Estimates for ideal, clean interfaces

Cmcm Pd3S(001) on F-43m CdTe(110) was studied in surrogate r2SCAN+rVV10 (remark: this method failed a lab check: work of separation), where its ideal work of separation (W$_{sep}$) equals 1.42 J m⁻².

CsCl-type LiTl (110) grown on trigonal SiO$_2$ (01$\bar{1}$1) was studied in surrogate r2SCAN+rVV10 (remark: this method failed a lab check: work of separation), where its ideal work of separation (W$_{sep}$) equals 1.64 J m⁻².